## Cd(0001) grown on ZnIn2Te4(001), fit 2
ML-r²SCAN+rVV10 results
remark: this method failed a lab check
work of separation: 0.66 J/m²

## tetragonal AcCrSbO6(110) surface (#102), from the bulk band edges
ML-HSE06 results
ionization energy: 6.69 eV

## orthorhombic CF4 (#43)
ML-r²SCAN+U results
predicted band gap: 7.71 eV

## hexagonal CsZnP (#194), Cs–Zn antisite pair, charge: 0
ML-r2SCAN results
energy to exchange two nearby atoms: 3.86 eV

## orthorhombic SrGeSe2 (#26)
ML-r²SCANh results
predicted band gap: 1.33 eV

## β-AlIn0.5Ga0.5O3/β-(Al0.375Ga0.625)2O3 heterojunction on a (010) β-Al0.75In0.5Ga0.75O3 substrate
an ML model of a dielectric-dependent hybrid+SOC results
remark: this method failed a lab check
electron barrier from the first layer into the second: 0.61 eV

## trigonal ZnGa5As6 (#164)
ML-r2SCAN results
bulk modulus: 67 GPa

## amorphous H0.38B0.38Si0.24 (density 2.020 g/cm³)
ML-r²SCAN+rVV10 results
remark: a learned potential made the glass
Young's modulus: 108 GPa

## a-Y0.7Ti0.3O1.41N0.16 on a Si substrate
ML-r²SCAN with hybrid band edges results
remark: a learned potential made the glass; this method failed a lab check
electron barrier: 1.19 eV

## Ca6Y2Ti3Te15 (Pbam)
ML-HSE06 with spin-orbit coupling where it matters, over all directions results
electron effective mass: 1.24 electron masses

## tetragonal LaBiCu2O2Se2 (#99), point defect N_O
ML-r²SCAN with HSE06 band edges results
remark: further charges may be stable
transition level above valence band (0/-1): 0.02 eV

## BiOCl monolayer contacted by graphite
ML-r²SCAN+rVV10 with HSE06 band edges results
remark: this method failed a lab check
electron barrier: -0.01 eV

## Mg2SiGeSb3P (P2), P vacancy, in the growth that favours it most
ML-r²SCAN with HSE06 band edges results
remark: further charges may be stable
formation energy with Fermi level in mid gap: 1.91 eV

## orthorhombic Li4PdPuO6 (#19)
ML-HSE06 results
electronic permittivity: 4.67

## trigonal Ni5Te12Pd10 (#164)
ML-r²SCAN+rVV10 results
formation energy: -0.25 eV per atom

## In2Ag4Al3Ga (P-4m2)
ML-r2SCAN results
formation energy: 0.00 eV per atom

## rhombohedral Bi3SbS6 (#166)
ML-r²SCAN and r²SCAN+rVV10 results
static dielectric constant: 83

## amorphous Al11Se89
ML-r²SCAN+D3 results
remark: a learned potential made the glass
formation energy: -0.10 eV/atom

## monoclinic Sr12YCu12Sc11Se36 (#12)
ML-r2SCAN results
shear modulus: 32.4 GPa

## In(101)/BaS(100)
ML-r²SCAN+rVV10 with HSE06 band edges results
remark: this method failed a lab check
electron barrier: 0.70 eV

## orthorhombic Y4RuTe3 (#65)
ML-r2SCAN results
plasma frequency: 2.23 eV

## trigonal KYMg4Se4S2(01-14) surface (#164)
ML-r2SCAN results
ionization energy: 5.31 eV

## amorphous La64Ti19Si17 oxide
an ML model of a learned potential results
density: 5.34 g/cm³

## Ga6Se7 (P21/m), (102) surface
ML-r²SCAN+rVV10 results
surface energy: 0.32 J/m²

## monoclinic CsLuMgTe3 (#5)
ML-r2SCAN results
formation energy: -1.40 eV per atom

## monolayer WS2 on CoSi2(110)
ML-r²SCAN+rVV10 with HSE06 band edges results
remark: this method failed a lab check
electron barrier: 0.79 eV

## amorphous Ga2O3-ZnO-SnO2 (35.1 mol% Ga2O3 and 16.2 mol% SnO2, balance ZnO)
ML-r²SCAN+rVV10 results
remark: a learned potential made the glass
formation energy: -1.83 eV/atom

## rhombohedral BiGaO3 (#161)
ML-r²SCANh results
remark: without LO-TO splitting
highest zone-center phonon: 697 cm⁻¹

## cubic BAs (#216), point defect As_i
ML-HSE06 results
remark: further charges may be stable
transition level above valence band (0/-1): 1.11 eV

## cubic Ba2ZnWO6(111) surface (#225), from the bulk band edges
ML-HSE06 results
ionization energy: 5.45 eV

## P6/mmm TaB2(10-12) on P213 RuGe(100)
ML-r²SCAN+rVV10 with HSE06 band edges results
remark: this method failed a lab check
electron barrier: 0.31 eV

## Ag3SbO4 (P4122), neutral O vacancy, O-rich
ML-HSE06 results
formation energy: 1.97 eV